Compound & Symmetry & Functional & Static k value \\
\hline
Ge2MgSiS4 & Pmn21 & ML-DFT (r2SCAN) & 13.3 \\
Nb₄V₇O₂₂ & Pm, #6 & ML-r²SCAN+U and HSE06 & 24.0 \\
LiAc₂AgO₄ & P2₁, #4 & ML-DFT (r2SCAN) & 17.4 \\
La3AlVS7 & P63 & ML-r²SCAN+rVV10 & 15.3 \\
SrLa₂O₄ & Pnma, #62 & ML-DFT (r2SCAN) & 30.4 \\
CaTi2V3Ga3Co3O16 & P-1 & ML-r²SCAN+U and HSE06 & 20.7 \\
K₃Al₃H₁₄ & Pnma, #62 & ML-DFT (r2SCAN) & 7.1 \\
K₅Mn₂Co₂Cl₃O₁₃ & P2₁/m, #11 & ML-DFT (r2SCAN) & 8.5 \\
La₂HfAs₂F₄ & P3̄m1, #164 & ML-DFT (r2SCAN) & 32.7 \\
Ca₇PbMg₁₆O₂₄ & Pmmm, #47 & ML-r²SCAN+U, with HSE06's ε∞ & 17.8 \\
Y₄TiTc₂O₉F₆ & Cmcm, #63 & ML-DFT (r2SCAN) & 17.9 \\
Mg₃₀NiMnO₃₂ & P4/mmm, #123 & ML-r²SCAN+U+rVV10 and HSE06 & 9.5 \\
Hf₆SnGeO₁₆ & I4, #79 & ML-DFT (r2SCAN) & 25.4 \\
Rb₂AlTl₂Ga₂BS₈ & P1̄, #2 & ML-r²SCAN and r²SCAN+rVV10 & 12.7 \\
VBiO₄ & I4₁md, #109 & ML-r²SCAN+U and HSE06 & 123 \\
Ge₂TaO₆ & R3̄, #148 & ML-DFT (r2SCAN) & 14.9 \\
La₃CuO₆ & P1̄, #2 & ML-DFT (r2SCAN) & 18.3 \\
KCu₂VSe₄ & Ama2, #40 & ML-DFT (r2SCAN) & 11.3 \\
SrAg2RuF8 & P2/m & ML-r²SCAN and HSE06 & 7.4 \\
Sr₂HgF₆ & Immm, #71 & ML-DFT (r2SCAN) & 7.9 \\
Mg₈TiSn₇P₁₆ & P1, #1 & ML-DFT (r2SCAN) & 11.2 \\
LiSr2Al(CH2)4 & Pban & ML-r²SCANh & 9.6 \\
La₂B₄O₉ & P1̄, #2 & ML-hybrid DFT (HSE06) & 11.6 \\
CaZn₃S₄ & Pmn2₁, #31 & ML-r²SCAN and r²SCAN+rVV10 & 8.4 \\
SrCrTeO₆ & P1̄, #2 & ML-DFT (r2SCAN) & 12.3 \\
SrHoScO₄ & P2₁/c, #14 & ML-DFT (r2SCAN) & 21.1 \\
SrAg₂SiSe₃S & P1, #1 & ML-r²SCAN and r²SCAN+rVV10 & 12.9 \\
AgScS2 & P-3m1 & ML-DFT (r2SCAN) & 23.9 \\
Bi4V2W2O17 & P1 & ML-r²SCAN+U and HSE06 & 31.0 \\
Ca4Sb2O & I4/mmm & ML-r²SCAN and r²SCAN+rVV10 & 21.0 \\
CaLaScZrO₆ & R3, #146 & ML-DFT (r2SCAN) & 30.9 \\
BiWO₄F & Cm, #8 & ML-r²SCAN and HSE06 & 23.0 \\